Surrogate-model predictions for possibly hypothetical materials (not simulated directly)

According to ML-r2SCAN+rVV10, GeSeS₃ (2L) (remark: this method failed a lab check) has a work of separation of 0.255 J m⁻².

According to ML-r2SCAN+rVV10, YOBr (2L) (remark: this method failed a lab check) has a work of separation of 0.242 J m⁻².

According to ML-r2SCAN+rVV10, CrTe₃ (2L) (remark: this method failed a lab check) has a work of separation of 0.417 J m⁻².

At the ML-r2SCAN+rVV10 level, TaV₂S₂ (2L) (remark: this method failed a lab check) shows a work of separation of 0.445 J m⁻².

According to ML-r2SCAN+rVV10, MoAg₂Se₄ (2L) (remark: this method failed a lab check) has a work of separation of 0.290 J m⁻².

According to ML-r2SCAN+rVV10, AcGe₂ (2L) (remark: this method failed a lab check) has a work of separation of 0.357 J m⁻².

At the ML-r2SCAN+rVV10 level, bilayer Mo2FeCl10 (remark: this method failed a lab check) shows a work of separation of 0.212 J m⁻².

According to ML-r2SCAN+rVV10, Ni₂AgS₄ (2L) (remark: this method failed a lab check) has a work of separation of 0.503 J m⁻².

At the ML-r2SCAN+rVV10 level, ScTaS₄ (2L) (remark: this method failed a lab check) shows a work of separation of 0.282 J m⁻².

At the ML-r2SCAN+rVV10 level, LiClO₂ (2L) (remark: this method failed a lab check) shows a work of separation of 0.285 J m⁻².

According to ML-r2SCAN+rVV10, LaBr₃ (2L) (remark: this method failed a lab check) has a work of separation of 0.286 J m⁻².

According to ML-r2SCAN+rVV10, SrHBr (2L) (remark: this method failed a lab check) has a work of separation of 0.320 J m⁻².

According to ML-r2SCAN+rVV10, ScAgP₂Se₆ (2L) (remark: this method failed a lab check) has a work of separation of 0.253 J m⁻².

At the ML-r2SCAN+rVV10 level, AcSbTe₃ (2L) (remark: this method failed a lab check) shows a work of separation of 0.299 J m⁻².

At the ML-r2SCAN+rVV10 level, bilayer CdIn2S4 (group 160) (remark: this method failed a lab check) shows a work of separation of 0.435 J m⁻².

According to ML-r2SCAN+rVV10, VNi₂Br₂ (2L) (remark: this method failed a lab check) has a work of separation of 0.291 J m⁻².

At the ML-r2SCAN+rVV10 level, bilayer PdTeI (remark: this method failed a lab check) shows a work of separation of 0.364 J m⁻².

At the ML-r2SCAN+rVV10 level, HfTeSe (2L) (remark: this method failed a lab check) shows a work of separation of 0.287 J m⁻².

At the ML-r2SCAN+rVV10 level, TaOsS₄ (2L) (remark: this method failed a lab check) shows a work of separation of 0.362 J m⁻².

At the ML-r2SCAN+rVV10 level, Y₃S₄ (2L) (remark: this method failed a lab check) shows a work of separation of 0.297 J m⁻².

At the ML-r2SCAN+rVV10 level, bilayer TaS2I2 (remark: this method failed a lab check) shows a work of separation of 0.227 J m⁻².

According to ML-r2SCAN+rVV10, bilayer ReSeO (remark: this method failed a lab check) has a work of separation of 0.336 J m⁻².

At the ML-r2SCAN+rVV10 level, Ti₂AsTe₂ (2L) (remark: this method failed a lab check) shows a work of separation of 0.371 J m⁻².

At the ML-r2SCAN+rVV10 level, Hf₃S₂ (2L) (remark: this method failed a lab check) shows a work of separation of 0.496 J m⁻².

According to ML-r2SCAN+rVV10, ZrGeTe₄ (2L) (remark: this method failed a lab check) has a work of separation of 0.347 J m⁻².

According to ML-r2SCAN+rVV10, Ta₂FeS₆ (2L) (remark: this method failed a lab check) has a work of separation of 0.330 J m⁻².

According to ML-r2SCAN+rVV10, bilayer NbFeTe4 (remark: this method failed a lab check) has a work of separation of 0.365 J m⁻².

At the ML-r2SCAN+rVV10 level, bilayer TaPd2Se2 (remark: this method failed a lab check) shows a work of separation of 0.383 J m⁻².

At the ML-r2SCAN+rVV10 level, GaGeS (2L) (remark: this method failed a lab check) shows a work of separation of 0.253 J m⁻².

At the ML-r2SCAN+rVV10 level, MoO₃ (2L) (remark: this method failed a lab check) shows a work of separation of 0.381 J m⁻².

According to ML-r2SCAN+rVV10, PbSeS (2L) (remark: this method failed a lab check) has a work of separation of 0.335 J m⁻².

At the ML-r2SCAN+rVV10 level, bilayer AuSe (remark: this method failed a lab check) shows a work of separation of 0.400 J m⁻².